crystal & symmetry & functional & transverse sound velocity [km s⁻¹] \\
\hline
Ti3Co2In3 & C2/m & ML-r2SCAN & 2.89 \\
Cr$_3$Se$_3$In & Cm, #8 & ML-r2SCAN & 2.01 \\
Au$_2$Ni$_{10}$Sc$_3$ & Fd-3m, #227 & ML-r2SCAN & 2.85 \\
Co$_2$FeSr$_3$S$_6$O$_3$ & I4/mmm, #139 & ML-r²SCAN+U & 3.09 \\
Au$_2$Cr$_5$ & C2/m, #12 & ML-r2SCAN & 2.43 \\
Ba2RhC2 & P-3m1 & ML-r2SCAN & 1.74 \\
Li3In2GeF11 & C2 & ML-r2SCAN & 2.36 \\
Al$_3$MgLa & I4mm, #107 & ML-r2SCAN & 3.25 \\
ZnCdAu$_2$ & Fm-3m, #225 & ML-r2SCAN & 1.095 \\
Sc$_5$Se$_2$ & P2/m, #10 & ML-r²SCAN+rVV10 & 2.96 \\
C$_5$Ag & Cmmm, #65 & ML-r2SCAN & 4.19 \\
Al$_4$SrZn$_7$ & P6$_3$22, #182 & ML-r2SCAN & 2.51 \\